According to ML-DFT (r2SCAN), the Sc2Ir4SnTe(113) surface (#123) has a work function of 4.06 eV.
According to ML-DFT (r2SCAN), the Pd5InBa(112) surface (#123) has a work function of 3.52 eV.
At the ML-DFT (PBEsol) level, the Ga4SbTe2(0001) surface (#166) shows a work function of 4.54 eV.
At the ML-r2SCAN+rVV10 level, the (10-2) surface of InC2 (P21/c) shows a work function of 3.95 eV.
According to ML-DFT (r2SCAN), the V11Rh(121) surface (#71) has a work function of 4.24 eV.
At the ML-DFT (r2SCAN) level, the TiCuRh2(110) surface (#123) shows a work function of 4.39 eV.
At the ML-DFT (PBEsol) level, the Ru2NbO6(100) surface (#59) shows a work function of 5.59 eV.
At the ML-DFT (r2SCAN) level, the ordered TaW0.5Mo1.5(110) surface (#99) shows a work function of 4.63 eV.